Machine-learning estimates, not calculations

Crystal, Symmetry, Case, Method, Remark, Result
rutile TiO2, P42/mnm, As on Ti's site next to a vacancy of O, ML-predicted hybrid DFT (HSE06), shallow levels aren't counted, trap level E_t − E_v (3+/+) 2.6 eV
β-Si3N4, P63/m, Ga on N's site next to a vacancy of Si, ML-estimated hybrid DFT (HSE06), shallow levels aren't counted, trap level E_t − E_v (2-/3-) 4.57 eV
alpha-aluminum oxide, "R-3c, rhombohedral", pair made of a chlorine atom occupying an oxygen lattice site and a boron atom occupying an aluminum lattice site, ML-predicted hybrid DFT (HSE06), shallow levels aren't counted, trap level E_t − E_v (3+/2+) 0.07 eV
ferroelectric orthorhombic hafnia, -, pair made of a silicon atom occupying a hafnium lattice site and hafnium on the oxygen site, ML-estimated hybrid DFT (HSE06), shallow levels aren't counted, trap level E_t − E_v (0/-) 4.87 eV
A-type lanthana, -, pair made of interstitial lithium and interstitial lithium, ML-predicted hybrid DFT (HSE06), shallow levels aren't counted, trap level E_t − E_v (0/-) 5.24 eV
4H-silicon carbide, -, pair made of a scandium atom occupying a silicon lattice site and a barium atom occupying a silicon lattice site, surrogate hybrid DFT (HSE06), shallow levels aren't counted, trap level E_t − E_v (2-/3-) 2.34 eV
InGaZnO4 (IGZO), "P2/m, monoclinic", "pair made of an indium vacancy and a gallium vacancy, ordered alloy", ML-hybrid DFT (HSE06), shallow levels aren't counted, trap level E_t − E_v (2-/3-) 1.69 eV
wurtzite GaN, P63mc, B on Ga's site next to interstitial O, ML-hybrid DFT (HSE06), shallow levels aren't counted, trap level E_t − E_v (0/2-) 2.9 eV